Machine-learning estimates, not calculations

Compound & Symmetry & System & Functional & Result \\
\hline
monoclinic ZrO2 & - & nearest-neighbour configuration of P on the Zr sublattice and K at an interstitial site & ML-estimated HSE06 & energy released by the reaction P_Zr(-1) + K_i(+1) → P_Zr–K_i(0) 0.91 eV \\
HfO2 & Pca21 & F substituting for O paired with interstitial Li & ML-predicted HSE06 & binding energy (positive if they attract) (Fermi level at the host's own trapped hole's level) -0.13 eV \\
hexagonal BN & - & Si_B-Y_B pair & ML-estimated HSE06 & binding energy evaluated at the valence band's top -0.16 eV \\
wurtzite AlN & - & Y_Al substitutional defect next to Te occupying one N site & estimated HSE06 & reaction energy gain for Te_N(+3) + Y_Al(0) → Te_N–Y_Al(+3) 0.84 eV \\
4H-SiC & P63mc & Ba_C substitutional defect immediately neighbouring a single As atom replacing C & ML-predicted HSE06 & association energy for As_C(+1) + Ba_C(+2) → As_C–Ba_C(+3) -0.38 eV \\
HfZrO4 & Pc & Ba_Zr-N_O complex, an ordered alloy & ML-predicted HSE06 & complex binding energy with E_F at the host's own trapped hole's level 0.13 eV \\
diamond & - & complex of Ag in place of one C atom and Be on the C site & ML-estimated HSE06 & binding energy (positive if they attract) (Ag_C(0) + Be_C(-1) → Ag_C–Be_C(-1)) 5.25 eV \\
molybdenite (MoS2) & P63/mmc & vacancy of Mo next to interstitial Cr & ML-HSE06 & binding energy (positive if they attract) (v_Mo(-2) + Cr_i(0) → v_Mo–Cr_i(-2)) 3.22 eV \\
hexagonal La2O3 & - & C on the O site beside Br substituting for O & ML-predicted HSE06 & binding energy (positive if they attract) (Br_O(-1) + C_O(-2) → Br_O–C_O(-3)) 0.2 eV \\
Si & - & Al substitutional next to a vanadium substitutional & ML-predicted hybrid DFT (HSE06) & binding energy for Al_Si^1- + vanadium_Si^1+ -> (Al_Si-vanadium_Si)^0 (isolated defects minus complex) 0.86 eV \\
bixbyite In2O3 & - & Si_In substitutional defect with Mn substituting for In as its nearest neighbour & surrogate HSE06 & binding energy for Mn_In(0) + Si_In(+1) → Mn_In–Si_In(+1) 0.19 eV \\
β-Si3N4 & P63/m & Al on Si's site next to Li on Si's site & ML-predicted HSE06 & neutral binding energy 0.72 eV \\
β-Ga2O3 & C2/m & Cd substituting for Ga as a nearest neighbour of a single C atom replacing Ga & ML-predicted HSE06 & reaction energy gain for C_Ga(+1) + Cd_Ga(+1) → C_Ga–Cd_Ga(+2) 0.87 eV \\
α-quartz SiO2 & - & vacancy of O next to interstitial Na & surrogate HSE06 & energy lowering upon pairing, v_O(0) + Na_i(0) → v_O–Na_i(0) 1.35 eV \\
bixbyite Y2O3 & - & Ba_Y-N_O complex & estimated HSE06 & binding energy for all-neutral constituents 1.55 eV \\
wurtzite GaN & - & Ta on Ga's site next to interstitial N & estimated HSE06 & pair binding energy (Ta_Ga(+2) + N_i(0) → Ta_Ga–N_i(+2)) 0.75 eV \\
zinc-blende GaAs & F-43m & Mn occupying one Ga site paired with Ti occupying one Ga site at nearest-neighbour distance & ML-estimated HSE06 & energy released by the reaction Mn_Ga(-1) + Ti_Ga(0) → Mn_Ga–Ti_Ga(-1) 0.19 eV \\
rutile SnO2 & - & Ca_Sn-S_O complex & ML-predicted HSE06 & pair binding energy at total charge +4 4.8 eV \\
rutile GeO2 & - & vacant germanium site beside a tin atom occupying a germanium site & ML-predicted HSE06 & binding energy (positive if they attract) (Sn_Ge(0) + v_Ge(-4) → Sn_Ge–v_Ge(-4)) 0.3 eV \\